Crystal & Symmetry & Theory & Formation energy per atom [eV/atom] \\
\hline
HfZr$_{3}$Pb$_{2}$O$_{10}$ & Ccc2 & ML-DFT-r2SCAN & -3.10 \\
Sr5OS4 & I4 & ML-r²SCAN+rVV10 & -2.53 \\